Compound	Space group	Case	Theory	ΔEf [eV]
Cs2CeO3	Cmc21	neutral O vacancy, O-rich	ML-r²SCAN	4.9